Estimates for ideal, clean interfaces

Ti₂AlN(0001)/Ir₃Ge₇(110)
functional: estimated r2SCAN+rVV10
work per unit area to separate the interface into two free surfaces: 4.3 J m⁻²

Au(111)/Bi₂Se₃O₁₀(110)
functional: estimated r2SCAN+rVV10
remark: this method failed a lab check: work of separation
work per unit area to separate the interface into two free surfaces: 0.43 J m⁻²

HfN(100)/HfO₂(001) (Pbca)
functional: estimated r2SCAN+rVV10
remark: this method failed a lab check: work of separation
work per unit area to separate the interface into two free surfaces: 2.1 J m⁻²

TaP(001)/Li(100)
functional: estimated r2SCAN+rVV10
work per unit area to separate the interface into two free surfaces: 2.6 J m⁻²

R-3m Sr2NBr(10-14) on R-3m Sr2NI(10-14)
functional: estimated r2SCAN+rVV10
work per unit area to separate the interface into two free surfaces: 1.05 J m⁻²

Bi(011̄5)/Pt(100)
functional: estimated r2SCAN+rVV10
work per unit area to separate the interface into two free surfaces: 2.69 J m⁻²

P63/mmc Tc(0001) on C2/m Hf2Te(001)
functional: estimated r2SCAN+rVV10
work per unit area to separate the interface into two free surfaces: 2.5 J m⁻²

FePt(001)/Cr₃C₂(100)
functional: estimated r2SCAN+rVV10
work per unit area to separate the interface into two free surfaces: 5.73 J m⁻²

Fd-3m PrPt2(110) on P63/mmc Zr2InN(0001)
functional: estimated r2SCAN+rVV10
work per unit area to separate the interface into two free surfaces: 3.84 J m⁻²

Pd₄Se(001)/Th(100)
functional: estimated r2SCAN+rVV10
work per unit area to separate the interface into two free surfaces: 4.68 J m⁻²

AlTaO₄(010)/AgInO₂(112̄0)
functional: estimated r2SCAN+rVV10
work per unit area to separate the interface into two free surfaces: 1.11 J m⁻²

TmMg(110)/Xe(110)
functional: estimated r2SCAN+rVV10
remark: this method failed a lab check: work of separation
work per unit area to separate the interface into two free surfaces: 0.42 J m⁻²

Cd(0001)/LuMg(100)
functional: estimated r2SCAN+rVV10
work per unit area to separate the interface into two free surfaces: 2.19 J m⁻²

Y₃Ge₅(001)/ScPd₃(100)
functional: estimated r2SCAN+rVV10
work per unit area to separate the interface into two free surfaces: 3.69 J m⁻²

I41/amd YSi2(001) on Pmn21 AgCu2PS4(010)
functional: estimated r2SCAN+rVV10
remark: this method failed a lab check: work of separation
work per unit area to separate the interface into two free surfaces: 0.78 J m⁻²

CsCuO(110)/Ba₃MgNb₂O₉(0001)
functional: estimated r2SCAN+rVV10
work per unit area to separate the interface into two free surfaces: 1.07 J m⁻²

Pnma Ir2Si(001) on Fm-3m Al(100)
functional: estimated r2SCAN+rVV10
work per unit area to separate the interface into two free surfaces: 3.95 J m⁻²

HoHg(110)/Pd₇Se₄(010)
functional: estimated r2SCAN+rVV10
work per unit area to separate the interface into two free surfaces: 3.22 J m⁻²

I-42m Cu2CdSnS4(001) on P4/nmm LaCuOS(001)
functional: estimated r2SCAN+rVV10
work per unit area to separate the interface into two free surfaces: 0.97 J m⁻²

LuIr₂(100)/LiCl(100)
functional: estimated r2SCAN+rVV10
remark: this method failed a lab check: work of separation
work per unit area to separate the interface into two free surfaces: 0.61 J m⁻²

Pd(001) on CdF2(110) (fluorite structure)
functional: estimated r2SCAN+rVV10
remark: this method failed a lab check: a work of adhesion's change between two substrates
reversible work per unit area to separate the interface into two free surfaces: 1.19 J m⁻²

ZrCoBi(110)/Te(101̄0)
functional: estimated r2SCAN+rVV10
work per unit area to separate the interface into two free surfaces: 1.62 J m⁻²

PrCd(111)/ZrMo₂(111)
functional: estimated r2SCAN+rVV10
work per unit area to separate the interface into two free surfaces: 3.78 J m⁻²

Pm-3m NbO(100) on Imm2 Cu2GeTe3(010)
functional: estimated r2SCAN+rVV10
work per unit area to separate the interface into two free surfaces: 2.04 J m⁻²

SrSnO₃(001)/Pb₂O₃(100)
functional: estimated r2SCAN+rVV10
work per unit area to separate the interface into two free surfaces: 0.98 J m⁻²

Ti₂C(100)/TmMg(100)
functional: estimated r2SCAN+rVV10
work per unit area to separate the interface into two free surfaces: 2.43 J m⁻²

Bi(011̄5)/cubic SrZrO₃(100)
functional: estimated r2SCAN+rVV10
remark: this method failed a lab check: work of separation
work per unit area to separate the interface into two free surfaces: 0.45 J m⁻²

ZrTe₃(001)/ZrMo₂O₈(001)
functional: estimated r2SCAN+rVV10
remark: this method failed a lab check: work of separation
work per unit area to separate the interface into two free surfaces: 0.36 J m⁻²

Pnma Ir2Si(010) on F-43m GaN(110)
functional: estimated r2SCAN+rVV10
remark: this method failed a lab check: work of separation
work per unit area to separate the interface into two free surfaces: 2.9 J m⁻²

Th(100)/Si₂N₂O(110)
functional: estimated r2SCAN+rVV10
remark: this method failed a lab check: work of separation
work per unit area to separate the interface into two free surfaces: 2.56 J m⁻²

Cu(100)/cubic CdSe(110)
functional: estimated r2SCAN+rVV10
remark: this method failed a lab check: work of separation
work per unit area to separate the interface into two free surfaces: 1.35 J m⁻²

CsBr(100)/InP(110)
functional: estimated r2SCAN+rVV10
work per unit area to separate the interface into two free surfaces: 0.45 J m⁻²